Estimates, from a fitted model

For each compound: ML-estimated nanoindentation hardness [GPa]; ML-estimated highest optical phonon frequency [wavenumbers]; ML-estimated heat of formation [eV per atom]
EuSi2Pt2: 6.2 368 -1.02
dipotassium diselenide: 0.69 248 -1.10
Ir3Sn: 6.2 210 -0.17
MgFeMnB2: 9.3 696 -0.28
TiHf2: 2.31 166 -0.03
Gd0.3Y0.7: 0.61 141 -0.08
MnTl3AsO5: 1.93 776 -1.30
SrSmCuO3: 5.6 625 -2.75
Y2CdGe2 [P4/mbm]: 4.67 235 -0.79
O3Sb5: 2.64 457 -0.82
MnBi3.84Sb0.16Se7: 1.11 188 -0.39
RbC [P21/c, No. 14]: 1.06 1804 0.00
PrEuAgS3: 1.88 258 -1.86
Na3YbSb2Se8: 1.22 254 -0.87
Pd2.8Au0.2Pb: 2.56 200 -0.30
Hf0.19Sc0.81Ga2: 4.10 275 -0.61